Estimates for ideal, clean interfaces

D03 LaMg<sub>3</sub> (111)/γ-AgI (110) junction by ML-r2SCAN+rVV10 (remark: this method failed a lab check: work of separation) → work of interfacial separation 1.65 J/m^2
orthorhombic Hf<sub>3</sub>AlN (021)/bcc Ta (110) junction by ML-r2SCAN+rVV10 → work of interfacial separation 4.42 J/m^2
cubic PtSn<sub>2</sub> (111)/hexagonal PtSn (10-11) junction by ML-r2SCAN+rVV10 → work of interfacial separation 1.98 J/m^2
cubic TiRu (111)/tetragonal Ni<sub>3</sub>P (110) junction by ML-r2SCAN+rVV10 → work of interfacial separation 3.89 J/m^2
trigonal TiTe<sub>2</sub> (0001)/cubic Mo<sub>3</sub>Ga (110) junction by ML-r2SCAN+rVV10 → work of interfacial separation 2.02 J/m^2
hexagonal Pt<sub>2</sub>Si<sub>3</sub> (0001)/orthorhombic NbB (010) junction by ML-r2SCAN+rVV10 → work of interfacial separation 4.58 J/m^2
hexagonal BaAg<sub>5</sub> (0001)/fcc Ag (110) junction by ML-r2SCAN+rVV10 → work of interfacial separation 1.91 J/m^2
cubic LuMg (110)/C15 NdPt<sub>2</sub> (110) junction by ML-r2SCAN+rVV10 → work of interfacial separation 3.45 J/m^2
Im-3m Li(110) on P42/mnm SnO2(100) by ML-r2SCAN+rVV10 (remark: this method failed a lab check: work of separation) → work of interfacial separation 2.96 J/m^2
hexagonal WN (0001)/pyrochlore Bi<sub>2</sub>Ir<sub>2</sub>O<sub>7</sub> (100) junction by ML-r2SCAN+rVV10 → work of interfacial separation 2.72 J/m^2
orthorhombic Cu<sub>3</sub>Sn (001)/PbFCl-type CaHBr (001) junction by ML-r2SCAN+rVV10 (remark: this method failed a lab check: work of separation) → work of interfacial separation 0.23 J/m^2
L10 MnPt (110)/cubic Mo<sub>3</sub>Si (110) junction by ML-r2SCAN+rVV10 → work of interfacial separation 4.14 J/m^2
monoclinic Nb<sub>2</sub>Se<sub>3</sub> (10-1)/scheelite-type SrZnF<sub>4</sub> (101) junction by ML-r2SCAN+rVV10 (remark: this method failed a lab check: work of separation) → work of interfacial separation 0.69 J/m^2
I4/mmm In(101) on Cccm SrGa2Te4(110) by ML-r2SCAN+rVV10 (remark: this method failed a lab check: work of separation) → work of interfacial separation 0.8 J/m^2
hexagonal Tb (0001)/rhombohedral La<sub>2</sub>GeI<sub>2</sub> (0001) junction by ML-r2SCAN+rVV10 (remark: this method failed a lab check: work of separation) → work of interfacial separation 0.69 J/m^2
TaN (10-10) (P-6m2)/trigonal Sc<sub>2</sub>C (0001) junction by ML-r2SCAN+rVV10 → work of interfacial separation 3.84 J/m^2
body-centered tetragonal In (110)/rhombohedral SrZrN<sub>2</sub> (10-14) junction by ML-r2SCAN+rVV10 (remark: this method failed a lab check: work of separation) → work of interfacial separation 0.88 J/m^2
rhombohedral PtTe (0001)/α-Pa (101) junction by ML-r2SCAN+rVV10 → work of interfacial separation 2.11 J/m^2
cubic RbGeI<sub>3</sub> (100)/cubic PtP<sub>2</sub> (100) junction by ML-r2SCAN+rVV10 → work of interfacial separation 0.51 J/m^2
tetragonal SnO (001)/orthorhombic Sr<sub>2</sub>Ta<sub>2</sub>O<sub>7</sub> (010) junction by ML-r2SCAN+rVV10 → work of interfacial separation 0.34 J/m^2
HfSiO<sub>4</sub> (100) (zircon type)–NiAl (110) interface by ML-r2SCAN+rVV10 (remark: this method failed a lab check: a work of adhesion's change between two substrates) → work of separation (WoS) 0.82 J/m^2
tetragonal MnIr (101)/tetragonal InPS<sub>4</sub> (100) junction by ML-r2SCAN+rVV10 (remark: this method failed a lab check: work of separation) → work of interfacial separation 1.58 J/m^2
trigonal GaPO<sub>4</sub> (10-12)/hexagonal AgCoO<sub>2</sub> (0001) junction by ML-r2SCAN+rVV10 → work of interfacial separation 1.39 J/m^2
Pm-3m LaMg(100) on Fddd TiGe2(111) by ML-r2SCAN+rVV10 → work of interfacial separation 2.8 J/m^2
Pm-3m TbMg(100) on Pm-3m FeRh(110) by ML-r2SCAN+rVV10 → work of interfacial separation 3.03 J/m^2
Ta<sub>2</sub>C (0001) (anti-CdI2 type)–Tl (0001) interface by ML-r2SCAN+rVV10 (remark: this method has passed no lab check, and failed one on pairs that react) → work of separation (WoS) 2.28 J/m^2
Ta-terminated TaN (10−12) (tungsten carbide structure)–K (110) interface by ML-r2SCAN+rVV10 (remark: this method has passed no lab check, and failed one on pairs that react) → work of separation (WoS) 1.16 J/m^2
orthorhombic Pt<sub>2</sub>Ge<sub>3</sub> (100)/TaN (10-10) (P-6m2) junction by ML-r2SCAN+rVV10 → work of interfacial separation 1.69 J/m^2
orthorhombic FeAl<sub>3</sub>Si<sub>2</sub> (001)/tetragonal LaOCl (001) junction by ML-r2SCAN+rVV10 (remark: this method failed a lab check: work of separation) → work of interfacial separation 0.35 J/m^2
orthorhombic W<sub>2</sub>C (101)/trigonal SrMg<sub>2</sub>N<sub>2</sub> (0001) junction by ML-r2SCAN+rVV10 (remark: this method failed a lab check: work of separation) → work of interfacial separation 2.8 J/m^2
B2 YAg (111)/orthorhombic Ag<sub>3</sub>Sn (100) junction by ML-r2SCAN+rVV10 → work of interfacial separation 2.06 J/m^2
Fm-3m SrO(100) on Pnma P2O5(100) by ML-r2SCAN+rVV10 → work of interfacial separation 0.35 J/m^2